Learned estimates of DFT results for possibly hypothetical materials (not calculations)

We ran ML-r²SCAN on K2NaAu3C6N6 (P-31m) and found that its mean electron mass is 0.47 m_e.
We ran ML-r2SCAN+U on Co5Ca6O15 (P2_1) and found that its mean electron mass is 30 m_e.
We ran ML-r²SCAN on sodium yttrium oxide (C2/c) and found that its mean electron mass is 0.57 m_e.
When KCu2(SeO4)2(OH)2 (C2/m) is calculated with ML-r²SCAN, the mean electron mass is 6.1 m_e.
When K5AgBr6 (C2/m) is calculated with ML-r2SCAN+rVV10, the mean electron mass is 0.42 m_e.
When C12F20N2OSi (P2_1) is calculated with ML-r2SCAN+rVV10, the mean electron mass is 8.9 m_e.
We ran ML-r2SCAN+U on BaW(BO3)2 (P-1) and found that its mean electron mass is 4.0 m_e.
We ran ML-r2SCAN+rVV10 on La2In3GaS6 (P63/mmc) and found that its mean electron mass is 0.61 m_e.
We ran ML-r²SCAN on BaSrCN2Br2 (Cm) and found that its mean electron mass is 0.50 m_e.
When NiCaSrN2 (Pnma) is calculated with ML-r²SCAN, the mean electron mass is 2.27 m_e.
When BiZrInO6 (P-31c) is calculated with ML-r2SCAN+U, the mean electron mass is 0.36 m_e.
We ran ML-r2SCAN+U on GaNiKF6 (C2/m) and found that its mean electron mass is 5.6 m_e.
We ran ML-r²SCAN on Al2Be9SiC7 (R3m) and found that its mean electron mass is 0.37 m_e.
When NiBi4S7 (C2/m) is calculated with ML-r²SCAN, the mean electron mass is 2.35 m_e.
We ran ML-r2SCAN+rVV10 on PbLiKCl6 (P312) and found that its mean electron mass is 1.40 m_e.
When Cr10BaS16 (P-1) is calculated with ML-r2SCAN+rVV10, the mean electron mass is 3.0 m_e.